| crystal | method | remark | result |
|---|---|---|---|
| cubic C(100)/cubic BP(110) interface | ML-r2SCAN+rVV10 with HSE06 band edges | - | valence-band edge of C above that of BP -0.5 eV |
| rhombohedral KErS2(10-14)/hexagonal Li3P(10-11) interface | ML-r2SCAN+rVV10 with HSE06 band edges | 4f levels left out | valence-band edge of KErS2 above that of Li3P -1.6 eV |
| cubic BeTe(110)/cubic MgSe(100) interface | ML-r2SCAN+rVV10 with HSE06 band edges | - | valence-band edge of BeTe above that of MgSe 0.9 eV |
| orthorhombic NdRhO3(001)/monoclinic SrBiO3(010) interface | ML-r2SCAN+rVV10 with HSE06 band edges | 4f levels left out | valence-band edge of NdRhO3 above that of SrBiO3 -0.2 eV |